Machine-learning estimates, not calculations

crystal & symmetry & case & method & remark & result \\
\hline
monoclinic hafnium(IV) oxide & - & S-Be pair (S$_{\mathrm{O}}$–Be$_{\mathrm{Hf}}$) & estimated hybrid DFT (HSE06) & shallow levels aren't counted & E$_c$ − ε(+6/+4) 5.03 eV \\
diamond-cubic Ge & Fd-3m & Si on Ge's site next to interstitial Cl & estimated hybrid DFT (HSE06) & shallow levels aren't counted & ε(+1/0) − E$_v$ 0.7 eV \\
CuAu-type In$_{0.5}$Ga$_{0.5}$As & - & Mn-Al pair (Mn$_{\mathrm{In}}$–Al$_{\mathrm{In}}$), alloy with ordered site occupancy & surrogate hybrid DFT (HSE06) & shallow levels aren't counted & ε(0/−1) − E$_v$ 0.18 eV \\
alpha-quartz silicon(IV) oxide & P3$_2$21 & Cu-Cr pair (Cu$_{\mathrm{i}}$–Cr$_{\mathrm{i}}$) & ML-predicted hybrid DFT (HSE06) & - & complex binding energy for Fermi level at the conduction band minimum (energy cost of separating the pair) 0.56 eV \\
HfZrO4 & Pc & Fe on Hf's site next to Zn on Hf's site, an ordered alloy & estimated hybrid DFT (HSE06) & shallow levels aren't counted & ε(0/−1) − E$_v$ 1.1 eV \\
wurtzite gallium mononitride & P6$_3$mc & Mn-Li pair (Mn$_{\mathrm{i}}$–Li$_{\mathrm{Ga}}$) & estimated hybrid DFT (HSE06) & - & complex binding energy for Li$_{\mathrm{Ga}}$′′ + Mn$_{\mathrm{i}}^{•}$ -> (Li$_{\mathrm{Ga}}$-Mn$_{\mathrm{i}}$)′ (energy cost of separating the pair) 2.27 eV \\
wurtzite zinc monoxide & - & vacancy-C pair (Vac$_{\mathrm{O}}$–C$_{\mathrm{Zn}}$) & ML-hybrid DFT (HSE06) & shallow levels aren't counted & ε(+1/0) − E$_v$ 2.21 eV \\
diamond cubic Si & Fd-3m & Al on Si's site next to F on Si's site & surrogate hybrid DFT (HSE06) & - & complex binding energy for Al$_{\mathrm{Si}}$′ + F$_{\mathrm{Si}}^{•}$ -> (Al$_{\mathrm{Si}}$-F$_{\mathrm{Si}}$)$^{×}$ (energy cost of separating the pair) 1.87 eV \\